| Crystal | Space group | System | Method | Remark | Result |
|---|---|---|---|---|---|
| (Ta$_2$O$_5$)$_{0.333}$(Al$_2$O$_3$)$_{0.254}$(GeO$_2$)$_{0.413}$ glass | - | - | an ML model of a learned potential | - | volumetric mass density 5.0 g cm⁻³ |
| tetragonal Ca$_3$HfSr$_4$ | P4/mmm, No. 123 | - | ML-r2SCAN | - | estimated electronic band gap 0.0 eV |
| tetragonal NbAl$_3$ | I4/mmm, No. 139 | - | ML-r2SCAN | - | unscreened plasma frequency 1.6 eV |
| ZrTe$_3$/AlN(000-1) interface | - | - | ML-r2SCAN | - | interface energy 1.7 J/m^2 |
| tetragonal Co$_9$Ir$_2$Pd$_4$Pt | I4/mmm, No. 139 | - | ML-r2SCAN | - | unscreened plasma frequency 5.1 eV |
| CaLaNaF6 | P42/mnm | - | ML-r2SCAN | - | optical permittivity ε$_{opt}$ 2.1 |
| orthorhombic Ga$_4$Sn$_6$Po$_4$Sb$_6$O$_5$ | Pnma, No. 62 | - | ML-r²SCAN+rVV10 | - | estimated electronic band gap 0.3 eV |
| monoclinic C$_4$H$_4$BrCuO$_4$PS | P2$_1$/c, No. 14 | - | ML-r²SCAN+U | - | estimated electronic band gap 1.9 eV |
| (ZrO$_2$)$_{0.65}$(PbO)$_{0.23}$(TiO$_2$)$_{0.12}$ glass | - | - | ML-r²SCAN+rVV10 | a learned potential made the glass | ΔE$_{form}$ -3.2 eV/atom |
| hexagonal SnS$_2$ | P6$_3$mc, No. 186 | Sb atom occupying a Sn lattice site | an ML model of the study of a defect (r²SCAN+rVV10, against HSE06's band edges) | further charges may be stable | ΔE$_f$ of the defect at midgap under optimal growth conditions for its formation 0.2 eV |
| Mg2CdO3 | Cmc21 | - | ML-GW (G0W0@HSE06) | - | estimated electronic band gap 4.6 eV |
| rhombohedral KLuS$_2$(0001) with a SiO$_2$(001) [I-42d] overlayer | - | - | ML-r²SCAN+rVV10 | this method failed a lab check | work of separation 0.6 J/m^2 |
| monoclinic Li$_2$NiSnO$_4$ | Pm, No. 6 | - | ML-r²SCAN+U+rVV10 | - | E$_{form}$ -1.9 eV/atom |
| orthorhombic Ta$_4$Pt$_3$S$_{16}$ | Fmm2, No. 42 | - | ML-r²SCAN+rVV10 | - | estimated electronic band gap 0.2 eV |
| tetragonal V$_8$AlSi$_7$As$_8$ | P-4m2, No. 115 | - | ML-r2SCAN | - | E$_{form}$ -0.5 eV/atom |
| monoclinic ErYO$_2$(SeO$_4$) | Cc, No. 9 | - | ML-r²SCAN+rVV10 | - | m$_e$* 0.7 m_0 |
| Al$_{0.9375}$Ga$_{0.0625}$As$_{0.875}$P$_{0.125}$/AlAs, coherently strained to (001)-oriented InP | - | - | ML-HSE06+SOC | this method failed a lab check | valence-band edge of the first layer above that of the second layer 0.0 eV |
| monoclinic Ba$_4$PbO | P2/m, No. 10 | - | ML-r²SCAN+rVV10 | - | unscreened plasma frequency 1.4 eV |
| orthorhombic Ga$_9$Rh$_6$O$_{20}$ | Fmm2, No. 42 | - | ML-r2SCAN | - | E$_{form}$ -1.6 eV/atom |
| tetragonal MgF$_2$(101) grown on cubic ZnAl$_2$O$_4$(100) | - | - | ML-r²SCAN+rVV10 with HSE06 band edges | - | valence-band edge of the film above that of the substrate -2.1 eV |
| amorphous Nb43Fe34Zn23 oxide | - | - | ML-r²SCAN+rVV10 | a learned potential made the glass | E-modulus 82 GPa |
| InGaAs (25% In)/CdMgSe (81.25% Cd), coherently strained to (001)-oriented InP | - | - | ML-HSE06+SOC | this method failed a lab check | valence-band edge of the first layer above that of the second layer 1.0 eV |
| triclinic Fr$_3$V$_2$Fe$_2$Br$_{14}$ | P-1, No. 2 | - | ML-HSE06 | - | optical permittivity ε$_{opt}$ 3.9 |
| SrB2Se4 | Cc | Li on Sr's site | ML-r²SCAN+rVV10 with HSE06 band edges | further charges may be stable | acceptor ionization energy (0/-) 0.6 eV |
| Hf7Ni2SnIr2 | Fm-3m | - | ML-r2SCAN | - | shear modulus μ 57 GPa |
| In0.0625Ga0.9375As0.8125Sb0.1875/ZnS0.1875Se0.8125 on GaAs(001) | - | - | ML-HSE06+SOC | this method failed a lab check | conduction-band edge of the second layer above that of the first layer 0.2 eV |
| rhombohedral CdInSbS | R3m, No. 160 | - | ML-r2SCAN | - | shear modulus μ 19 GPa |
| tetragonal TaBr$_4$ | I4$_1$/amd, No. 141 | - | ML-r²SCAN+rVV10 | - | m$_e$* 2.3 m_0 |
| tetragonal SnGeSbN$_3$ | I4/mmm, No. 139 | (112)-oriented surface | ML-r²SCAN+rVV10 | - | surface energy γ 0.5 J/m^2 |
| BaNa6As2 | P4/mmm | - | ML-r2SCAN | - | shear modulus μ 9 GPa |
| ScZn2Si2 | C2/m | - | ML-r2SCAN | - | K$_0$ 93 GPa |
| (B$_2$O$_3$)$_{0.282}$(SiO$_2$)$_{0.397}$(TiO$_2$)$_{0.218}$(HfO$_2$)$_{0.103}$ glass | - | - | ML-r2SCAN | a learned potential made the glass | static dielectric constant ε$_0$ 5.9 |